Learned estimates of DFT results for known or invented materials (not first-principles results).

Within ML-RPBE, a (311) slab of As2 Ti1 (space group No. 70) is found to have a RPBE adsorption energy of H of 0.02 eV.
Within ML-RPBE, the (010) surface of Cu2PdIn (space group Pmn21) is found to have a RPBE adsorption energy of H of -0.12 eV.
A (130) slab of Ag1 Au29 Sc21 (space group No. 63) was studied in an ML model of the study of adsorption in HSE06 (starting from r²SCAN's structures), where its E$_{ads}$(H) from HSE06 equals -0.63 eV.
A (210) slab of B1 Mo1 V1 (space group No. 62) was studied in an ML model of the study of adsorption in HSE06 (starting from r²SCAN+rVV10's structures), where its adsorption energy E$_{ads}$ of CO calculated with the HSE06 hybrid functional equals -2.14 eV.
A (001) slab of Ag1 Mn2 N3 (space group No. 139) was studied in ML-RPBE, where its RPBE adsorption energy of H equals -0.26 eV.
Within ML-RPBE, the (110) surface of CoCuAl2 (space group Cmme) is found to have a RPBE adsorption energy of H of -0.27 eV.
Within ML-RPBE, the (101) surface of HfNb2Ge (space group Cmcm) is found to have a RPBE adsorption energy of H of -1.10 eV.
The (0001) surface of V2In3 (space group P-3m1) was studied in ML-RPBE, where its RPBE adsorption energy of O equals -0.06 eV.
A (101) slab of Ce1 Si2 (space group No. 141) was studied in ML-r²SCAN, where its E$_{ad}$ of H using r²SCAN equals -0.34 eV.
A (001) slab of Ge2 Hf1 Sc1 (space group No. 38) was studied in an ML model of the study of adsorption in HSE06+D4 (starting from r²SCAN's structures), where its CO adsorption energy (HSE06+D4) equals -1.65 eV.
A (010) slab of Ba4 Bi8 Zn1 (space group No. 25) was studied in ML-RPBE, where its RPBE adsorption energy of H equals 0.19 eV.
Within ML-RPBE, a (130) slab of C1 Mn1 Sc3 (space group No. 63) is found to have a RPBE adsorption energy of H of -1.01 eV.
Within ML-RPBE, a (0001) slab of In3 Sb3 Zr10 (space group No. 189) is found to have a RPBE adsorption energy of O of -3.22 eV.
The (100) surface of TiCuCl4 (space group I41/a) was studied in an ML model of the study of adsorption in HSE06+D4 (starting from r²SCAN's structures), where its CO adsorption energy (HSE06+D4) equals -0.61 eV.
A (001) slab of K1 Pt6 Te2 (space group No. 123) was studied in ML-RPBE, where its adsorption energy of OH calculated with the RPBE functional equals 0.41 eV.
Within an ML model of the study of adsorption in HSE06 (starting from r²SCAN's structures), the (0001) surface of Mn2Pt3 (space group R-3m) is found to have an E$_{ads}$(O) from HSE06 of 2.15 eV.
A (11-20) slab of Al4 Co2 Ge6 Ta1 (space group No. 160) was studied in an ML model of the study of adsorption in HSE06+D4 (starting from r²SCAN's structures), where its H$_{2}$O adsorption energy (HSE06+D4) equals -0.95 eV.
Within an ML model of the study of adsorption in HSE06+D4 (starting from r²SCAN's structures), a (10-10) slab of Al1 Cr2 O6 (space group No. 150) is found to have an energy of adsorption of oxygen from D4-corrected HSE06 of 2.66 eV.
The (0001) surface of SrZn3Ge2 (space group P63/mmc) was studied in ML-RPBE, where its RPBE adsorption energy of O equals -0.69 eV.
A (001) slab of Au1 Mg3 Re2 (space group No. 123) was studied in ML-r²SCAN, where its E$_{ad}$ of F using r²SCAN equals -2.31 eV.
Within ML-r²SCAN, a (0001) slab of Ir1 Rh2 Zr1 (space group No. 166) is found to have an E$_{ad}$ of F using r²SCAN of -0.73 eV.
The (101) surface of RuWO5 (space group P21) was studied in ML-BEEF-vdW, on RPBE's structures, where its E$_{ads}$(H) from BEEF-vdW equals -0.96 eV.
A (100) slab of Pd2 Te2 Y5 (space group No. 64) was studied in ML-RPBE, where its adsorption energy of OH calculated with the RPBE functional equals -1.95 eV.
Within ML-RPBE, the (010) surface of CrHfSbO6 (space group P-1) is found to have a RPBE adsorption energy of O of 1.86 eV.